Estimates, from a fitted model

Columns: ML-estimated bandgap [electronvolts]; ML-estimated thermal conductivity [W/mK]; ML-estimated volume per atom [Å³ per atom]; ML-estimated polycrystalline bulk modulus [gigapascals]
GdInSe3 1.40, 0.86, 26.0, 55
TmS4Bi2Cl 1.38, 0.69, 23.8, 49.7
Rb2Hg3S4 2.64, 0.54, 27.5, 25.7
Hf(TeO4)2 (P213) 3.42, 4.84, 13.71, 105
GaBSbAs 1.21, 23.4, 20.0, 90
Ru0.98Cr0.02Te2 0.32, 6.8, 21.8, 119
AlB14As 2.51, 19.2, 8.66, 164
BaTaO2P 1.06, 2.99, 17.16, 111